Machine-learning estimates, not calculations

crystal & functional & work of separation [J/m²] \\
\hline
monoclinic NbAs2(20-1)/cubic TiN(100) & ML-predicted r²SCAN+rVV10 & 1.41 \\